Machine-learning estimates, not calculations

F-43m GaN(111)A on Pmc21 AlInN2(110) [wurtzite (10-10)] / ML-predicted r²SCAN+rVV10 / ideal work of separation (W_sep) 2.59 J/m²
P4/nmm BiOI(001) on R-3m CdCl2(0001) / ML-predicted r²SCAN+rVV10 / ideal work of separation (W_sep) 0.16 J/m²
P6/mmm VB2(10-11) on Pm-3m KMgF3(100) / ML-predicted r²SCAN+rVV10 (remark: this method failed a lab check: work of separation) / ideal work of separation (W_sep) 0.61 J/m²
Fm-3m Au(100) on Fm-3m Pb(111) / ML-predicted r²SCAN+rVV10 / ideal work of separation (W_sep) 1.97 J/m²
Sr2PdO3(001)/RbNdSe2(10-14) / ML-predicted r²SCAN+rVV10 / ideal work of separation (W_sep) 0.57 J/m²
Fe(110) on Ta2C(01−12) (anti-CdI2 structure) / ML-predicted r²SCAN+rVV10 (remark: this method has passed no lab check, and failed one on pairs that react) / separation work 4.23 J/m²
LaZn(110)/osmium monosilicide (110) / ML-predicted r²SCAN+rVV10 (remark: this method failed a lab check: work of separation) / ideal work of separation (W_sep) 3.27 J/m²
aluminum(100)/K2Pt(111) / ML-predicted r²SCAN+rVV10 (remark: this method failed a lab check: work of separation) / ideal work of separation (W_sep) 0.43 J/m²
trinickel phosphide (100)/hafnium disulfide (0001) / ML-predicted r²SCAN+rVV10 (remark: this method failed a lab check: work of separation) / ideal work of separation (W_sep) 1.06 J/m²
titanium monoboride (101)/palladium(111) / ML-predicted r²SCAN+rVV10 / ideal work of separation (W_sep) 5.08 J/m²
YPd3(111)/diplatinum silicide (112) / ML-predicted r²SCAN+rVV10 / ideal work of separation (W_sep) 3.14 J/m²
Nb3Se4(10-10)/Nb2B3(010) / ML-predicted r²SCAN+rVV10 / ideal work of separation (W_sep) 2.32 J/m²
I4/mcm Ta2B(001) on I4/mmm VNi3(101) / ML-predicted r²SCAN+rVV10 / ideal work of separation (W_sep) 5.25 J/m²
platinum(111)/YbIn(100) / ML-predicted r²SCAN+rVV10 / ideal work of separation (W_sep) 3.73 J/m²
vanadium dihydride (111)/Ti2AlC(0001) / ML-predicted r²SCAN+rVV10 / ideal work of separation (W_sep) 4.41 J/m²
iron platinum (101)/SrMg2Sb2(10-11) / ML-predicted r²SCAN+rVV10 (remark: this method failed a lab check: work of separation) / ideal work of separation (W_sep) 1.5 J/m²
iron(II,III) oxide (100)/AlInP2(001) [zincblende (100)] / ML-predicted r²SCAN+rVV10 (remark: this method failed a lab check: work of separation) / ideal work of separation (W_sep) 1.24 J/m²
YRh2(111)/gadolinium antimonide (100) / ML-predicted r²SCAN+rVV10 / ideal work of separation (W_sep) 2.64 J/m²
YNi2(111)/NbAu2(11-20) / ML-predicted r²SCAN+rVV10 / ideal work of separation (W_sep) 3.58 J/m²
Bi3Se4(0001)/FeAl6(001) / ML-predicted r²SCAN+rVV10 / ideal work of separation (W_sep) 1.5 J/m²
SrAg5(10-10)/gallium(100) / ML-predicted r²SCAN+rVV10 / ideal work of separation (W_sep) 1.64 J/m²
niobium diselenide (0001)/boron arsenide (111)B / ML-predicted r²SCAN+rVV10 (remark: this method failed a lab check: work of separation) / ideal work of separation (W_sep) 1.16 J/m²
thorium monotelluride (111)/Pt3Si(11-1) / ML-predicted r²SCAN+rVV10 / ideal work of separation (W_sep) 4.51 J/m²
P63/m LaBr3(10-10) on Pn-3m SiC2N4(111) / ML-predicted r²SCAN+rVV10 / ideal work of separation (W_sep) 0.65 J/m²
Ta2Se(001)/bismuth ruthenate (100) / ML-predicted r²SCAN+rVV10 / ideal work of separation (W_sep) 0.58 J/m²
trinickel diselenide (10-11)/LaPb3(110) / ML-predicted r²SCAN+rVV10 / ideal work of separation (W_sep) 1.3 J/m²
ruthenium monosilicide (110) (caesium chloride structure)/platinum(001) interface / ML-predicted r²SCAN+rVV10 (remark: this method has passed no lab check, and failed one on pairs that react) / separation work 4.2 J/m²
lutetium(10-11)/calcium bromide (100) / ML-predicted r²SCAN+rVV10 (remark: this method failed a lab check: work of separation) / ideal work of separation (W_sep) 0.8 J/m²
P213 CoSi(110) on P6222 CrSi2(10-10) / ML-predicted r²SCAN+rVV10 (remark: this method failed a lab check: work of separation) / ideal work of separation (W_sep) 4.02 J/m²
P4/nmm NdOCl(001) on I-4 ZnGa2Te4(100) / ML-predicted r²SCAN+rVV10 / ideal work of separation (W_sep) 0.25 J/m²
hexagonal cobalt(10-11)/beryllium(10-11) / ML-predicted r²SCAN+rVV10 / ideal work of separation (W_sep) 4.7 J/m²
HoRh(111)/hafnium pentatelluride (010) / ML-predicted r²SCAN+rVV10 / ideal work of separation (W_sep) 1.92 J/m²